# Values estimated by a neural network for possibly hypothetical materials (not calculations)

Rh2ZnRu (P4/mmm) | ML-r2SCAN | elastic constant (C44): 151.4 GPa
KRbP<sub>2</sub>O<sub>4</sub> (P6<sub>1</sub>22) | ML-r2SCAN | elastic constant (C44): 9.2 GPa
YLaO<sub>3</sub> (Pnma) | ML-r2SCAN | elastic constant (C44): 68.3 GPa
ScIr<sub>5</sub> (Amm2) | ML-r2SCAN | elastic constant (C44): 126.8 GPa
CrSnSe<sub>3</sub> (P2<sub>1</sub>/m) | ML-r2SCAN+rVV10 | elastic constant (C44): 15.5 GPa
Ir3Co (R-3m) | ML-r2SCAN | elastic constant (C44): 156.4 GPa
Ti3RuMo (P21/m) | ML-r2SCAN | elastic constant (C44): 69.9 GPa
Mg4Pd3Pt (I4/mmm) | ML-r2SCAN | elastic constant (C44): 74.2 GPa